Estimates for ideal, clean interfaces

Within estimated r2SCAN+rVV10, Immm Ti₃B₄(001) deposited on Fm3̄m SnTe(110) (remark: this method failed a lab check: work of separation) is found to have a work of separation of 1.84 J/m².